Surrogate-model predictions

formula	space group	case	theory	remark	E(2+/+) - E_VBM [eV]
HfO2	Pca21	Ta on Hf's site next to interstitial Na	ML-hybrid DFT (HSE06)	shallow levels aren't counted	4.46